{"formula": "FrRb2PdF5", "sg": "P4/mbm", "xc": "ML-HSE06", "predicted VBM–CBM gap [eV]": 4.71}